ML estimates for known or invented materials (not simulated directly).

## Li6BNb(NbO4)2 [Imm2, no. 44]
ML-GW (G₀W₀@r²SCAN) results
predicted band gap Eg: 2.0 eV

## C4H6DyFO6 [C2/m, no. 12]
ML-hybrid DFT (HSE06) results
remark: 4f levels left out
predicted band gap Eg: 6.7 eV

## AgTi7O12 [Im-3, no. 204]
ML-hybrid DFT (HSE06) results
predicted band gap Eg: 0.1 eV

## LiZnAsO4 [Imma, no. 74]
ML-hybrid DFT (HSE06) results
predicted band gap Eg: 4.1 eV